Machine-learning estimates for materials that may not exist:

Y3RhAl (Pnma) by ML-r2SCAN => color coordinate L* 77.1
orthorhombic La$_{21}$Sc$_7$Ga$_2$Sn$_2$O$_{47}$ (Cmc2$_1$, orthorhombic) by ML-r2SCAN shifted to the HSE06 gap => direct-transition absorption onset at α = 10 × 10⁴ cm⁻¹ 4.22 eV
tetragonal V$_2$ScGa (P4/mmm, tetragonal) by ML-r2SCAN => electron spin polarisation at ε$_F$ 4 %
PrMgBi2 (P4/nmm) by ML-r2SCAN+rVV10 => transverse acoustic velocity 1.86 km s⁻¹